Machine-learning estimates, not calculations

| formula | method | remark | interfacial work of separation [J/m²] |
|---|---|---|---|
| Im-3m V(110) on Fd-3m Si(111) | ML-estimated r2SCAN+rVV10 | this method failed a lab check: work of separation | 4 |
| LaRu2(111) covered by FePt(001) | ML-estimated r2SCAN+rVV10 | - | 3.2 |
| YSe(100) covered by HgIn(10-14) | ML-estimated r2SCAN+rVV10 | - | 1.2 |
| In2Si2O7(110) covered by MgAg(100) | ML-estimated r2SCAN+rVV10 | this method failed a lab check: work of separation | 2.2 |
| Nb5Se4(100) covered by Mo3Te4(10-11) | ML-estimated r2SCAN+rVV10 | - | 0.5 |
| Rb2CaH4(001) covered by CoSi(100) | ML-estimated r2SCAN+rVV10 | this method failed a lab check: work of separation | 1.2 |
| SrF2(111) covered by HoHg(100) | ML-estimated r2SCAN+rVV10 | this method failed a lab check: work of separation | 0.8 |
| Fm-3m Rh2P(110) on Fm-3m PtSn2(110) | ML-estimated r2SCAN+rVV10 | - | 2.3 |
| Tc(10-10) covered by Y3Ge5(001) | ML-estimated r2SCAN+rVV10 | - | 3.6 |
| Ca3Ti2O7(110) covered by TiGa3(112) | ML-estimated r2SCAN+rVV10 | this method failed a lab check: work of separation | 1.3 |
| Ba(110) on CeO2(111) (fluorite structure) | ML-estimated r2SCAN+rVV10 | this method failed a lab check: a work of adhesion's change between two substrates | 2 |
| hexagonal CdS(11-20) covered by Cu(110) | ML-estimated r2SCAN+rVV10 | this method failed a lab check: work of separation | 1.4 |
| Fm-3m PrH2(111) on Pm-3n V3Sb(110) | ML-estimated r2SCAN+rVV10 | - | 2.8 |
| ZrH2(101) covered by Sc3InN(100) | ML-estimated r2SCAN+rVV10 | - | 1.9 |
| Xe(100) covered by Rb2HgO2(001) | ML-estimated r2SCAN+rVV10 | - | 0.1 |
| MgGeP2(100) covered by ThN(100) | ML-estimated r2SCAN+rVV10 | this method failed a lab check: work of separation | 1.8 |
| Li(110) covered by SrSn(010) | ML-estimated r2SCAN+rVV10 | - | 0.7 |
| Pm-3m CuAu3(100) on Pmmn RuB2(110) | ML-estimated r2SCAN+rVV10 | - | 3.1 |
| WSi2(001) covered by HfSi2(010) | ML-estimated r2SCAN+rVV10 | - | 3.6 |
| Au(111) covered by NbSe2(0001) | ML-estimated r2SCAN+rVV10 | - | 1 |
| P6/mmm AlB2(10-12) on P6/mmm VB2(10-12) | ML-estimated r2SCAN+rVV10 | - | 4.6 |
| CrB(010) covered by CoAl(110) | ML-estimated r2SCAN+rVV10 | - | 4.7 |
| LaNi2(100) covered by NbIr3(100) | ML-estimated r2SCAN+rVV10 | - | 4.1 |
| Ba2BiSbO6(11-20) covered by LaPb3(110) | ML-estimated r2SCAN+rVV10 | this method failed a lab check: work of separation | 1.4 |